Calculated results with some random noise added

Crystal; Space group; System; Method; Remark; Result
monoclinic ZrO2; -; nearest-neighbor pair of Hf substituting for Zr and Cl in place of one O atom; approximate HSE06; "Cl_O–Hf_Zr(+3) has rearranged away from the named sites; the host may rearrange around Cl_O–Hf_Zr(+3); the host may rearrange around Cl_O(+3)"; binding energy at E_F = the host's own trapped hole's level -0.03 eV
4H-SiC; P63mc; C_i defect paired with Ti occupying one Si site at nearest-neighbour distance; approximate HSE06; -; binding energy (positive if they attract) (Ti_Si(0) + C_i(-1) → Ti_Si–C_i(-1)) 1.86 eV
diamond cubic Si; Fd-3m; Se_Si substitution paired with tellurium substituting for silicon; approximate HSE06; -; association energy for Se_Si(0) + Te_Si(0) → Se_Si–Te_Si(0) 1.76 eV
wurtzite AlN; -; one Be atom in place of a host Al atom and Ge substituting for Al side by side; approximate HSE06; -; neutral complex dissociation energy 5.67 eV
β-Ga2O3; -; S_O-Zr_Ga pair; approximate HSE06; -; binding energy for E_F pinned at mid-gap -0.87 eV
wurtzite GaN; -; B on Ga's site next to Si on Ga's site; approximate HSE06; -; binding energy (positive if they attract) (Fermi level at the conduction band's bottom) 0.29 eV
monoclinic HfO2; P21/c; S on the O site paired with a missing O atom; approximate HSE06; a level of S_O–v_O may be missing; pair binding energy (S_O(0) + v_O(0) → S_O–v_O(0)) 0.57 eV
C; Fd-3m; vacancy of C next to a vacancy of C; approximate HSE06; -; charge-conserving binding energy for v_C(0) + v_C(+1) → v_C–v_C(+1) 3.48 eV